Machine-learning estimates for materials that may not exist (not calculations)

AlTa on amorphous SiO2 was studied in ML-r2SCAN (remark: a learned potential made the glass), where its unrelaxed W_sep equals 1.00 J/m^2. The dilute limit of P doping in face-centered cubic metallic rhodium was studied in ML-r2SCAN, where its heat of solution with respect to the pure elemental solute equals -0.63 eV. The (312) surface of Zr4PdSb (space group I422) was studied in ML-r2SCAN, where its specific surface energy equals 1.64 J/m^2. LiPH₂ (space group C2/c) was studied in ML-r2SCAN+rVV10, where its rigidity modulus equals 9.8 GPa. Within ML-r2SCAN, Ti5Nb4Sn (space group P4/mmm) is found to have a predicted band-gap energy of 0.00 eV. Sr₂CdCu₃As₄ (space group P4̄m2) was studied in ML-r2SCAN, where its incompressibility equals 74 GPa. Re(0001) deposited on PbWO₄(001) was studied in ML-r2SCAN+rVV10 with HSE06 band edges, where its n-type Schottky barrier equals 1.53 eV. Within ML-r2SCAN, the dilute limit of Cu doping in body-centered cubic molybdenum is found to have a heat of solution with respect to the pure elemental solute of 1.12 eV. Within ML-r2SCAN, a pair of As_Sc and Sc_As antisite defects in scandium arsenide (ScAs) (space group I4₁md) (charge: 0) is found to have a swap energy ΔE_swap for two nearby atoms of 7.02 eV. Within ML-r2SCAN+rVV10, amorphous Ga24Nb16Se60 (remark: a learned potential made the glass) is found to have a modulus of elasticity in tension of 35.6 GPa. Within ML-r2SCAN, Ba₉Eu₂Lu₄O₁₈ (space group P1̄) is found to have a predicted band-gap energy of 0.45 eV. Within ML-r2SCAN, KNaTlAgTe₂O₆ (space group P1̄) is found to have a high-frequency dielectric constant ε_∞ of 3.81. Within ML-r2SCAN, Ca₂Ga₂ZrO₆(OH)₂ (space group I4̄2m) (remark: without LO-TO splitting) is found to have a maximum zone-center phonon frequency (no LO-TO splitting) of 3564 1/cm. Within ML-r2SCAN, Y₃Pd₂Ge₃ (space group P2/m) is found to have a room-temperature resistivity of 57 micro-ohm cm. Within ML-LDA, LuIr₃Si₂ (space group Imma) is found to have a rigidity modulus of 120 GPa. amorphous Hf64Ta32Al4 oxide was studied in ML-r2SCAN (remark: a learned potential made the glass), where its static dielectric constant equals 18.6.